crystal	symmetry	case	theory	ionization potential (IP) [eV]
K2Gd2I7Br	P213	(211) surface	ML-r2SCAN	6.37